Estimated by a model fitted to DFT

[ML-predicted HSE06] Si [Fd-3m], interstitial iron diffusion, diamond-cubic, charge +2: rate-limiting migration barrier = 0.74 eV
[estimated HSE06] polar orthorhombic HfO2, N_O-Nb_Hf pair: neutral-state association energy = 2.62 eV
[estimated HSE06] β-Si3N4, Ag on Si's site next to La on Si's site (remark: shallow levels aren't counted): thermodynamic charge transition level (+1/0) from the valence band = 0.57 eV
[surrogate HSE06] Cu2O [Pn-3m], C interstitial adjacent to C occupying one O site (remark: shallow levels aren't counted): energy of the +2/+1 transition above the valence band top = 0.15 eV
[ML-HSE06] C, S in interstitial configuration carrying total charge +1, diamond-cubic: energy barrier for diffusion (excluding formation) = 2.93 eV
[ML-estimated HSE06] α-quartz SiO2 [P3221], B in place of one Si atom next to Se replacing an O atom (remark: shallow levels aren't counted): location of ε(+3/+1) above the valence band edge = 0.55 eV
[ML-estimated r2SCAN] zinc-blende GaSb, 0 state of interstitial Ge: migration energy = 0.59 eV
[ML-estimated HSE06] α-SnO [P4/nmm], nearest-neighbour configuration of the P-on-Sn substitution and one Mn atom in an interstitial position (remark: shallow levels aren't counted): charge transition level (+2/+1) below the conduction band minimum = 0.29 eV
[ML-HSE06] zinc-blende SiGe, B_Ge-Pd_Si complex, an ordered alloy: binding energy for E_F pinned at mid-gap = 0.07 eV
[surrogate HSE06] InGaZnO4 [P2/m], Li atom occupying an In site beside Cd replacing a Ga atom, an ordered alloy (remark: shallow levels aren't counted): ε(0/-1) referenced to the valence band edge = 0.97 eV
[estimated HSE06] α-Al2O3, single Fe atom replacing Al immediately neighbouring an interstitial Al atom: reaction energy gain for Fe_Al(-1) + Al_i(+3) → Fe_Al–Al_i(+2) = 2.87 eV
[surrogate r2SCAN] TaN [P-6m2], vacancy-mediated I diffusion, WC-type, on Ta's site, paired with a vacancy of Ta: energy barrier for diffusion (excluding formation) = 3.85 eV
[ML-predicted r2SCAN] ZnO [P63mc], interstitial As atoms [-1], wurtzite: migration barrier = 1.05 eV
[surrogate HSE06] wurtzite BeO, one Co atom in an interstitial position as a nearest neighbour of a single Li atom replacing Be (remark: shallow levels aren't counted): ε(0/-1) above the valence band maximum = 7.97 eV
[ML-estimated HSE06] monoclinic ZrO2, B occupying one Zr site next to the K_i defect: binding energy (positive if they attract) (B_Zr(+1) + K_i(+1) → B_Zr–K_i(+2)) = 0.96 eV
[ML-predicted HSE06] GeO2 [P42/mnm], migration of interstitial Mn, rutile, charge +3: migration barrier = 0.88 eV
[ML-predicted HSE06] bixbyite In2O3, nearest-neighbor pair of a H_i interstitial and Mo in place of one In atom: energy released by the reaction Mo_In(+3) + H_i(+1) → Mo_In–H_i(+4) = -0.93 eV
[ML-predicted HSE06] 4H-SiC [P63mc], Te at a site normally held by Si paired with an extra H atom between lattice sites at nearest-neighbour distance: binding energy for E_F pinned at the valence band's top = -0.81 eV
[surrogate HSE06] HfZrO4 [Pc], nearest-neighbour pair of Ti occupying one Hf site and the Ba_Hf substitutional defect, an ordered alloy (remark: shallow levels aren't counted): E(-3/-4) − E_VBM = 5.45 eV
[ML-estimated HSE06] wurtzite AlN, C_N-C_i complex (remark: shallow levels aren't counted): depth of the +1/0 level below the CBM = 2.6 eV
[ML-estimated HSE06] rock-salt MgO, Sb-on-Mg substitution as a nearest neighbour of Re at a site normally held by Mg: neutral-state association energy = 0.99 eV
[ML-HSE06] zinc-blende InP, As on In's site next to a vacancy of In: binding energy of the complex formed via As_In(+2) + v_In(-1) → As_In–v_In(+1) = 1.01 eV
[ML-predicted r2SCAN] SnO2 [P42/mnm], interstitial Pt atom in charge state +4, rutile: migration barrier = 1.81 eV
[ML-HSE06] zinc-blende GaAs, C on As's site next to Ta on Ga's site (remark: shallow levels aren't counted): transition level above valence band (+1/0) = 0.89 eV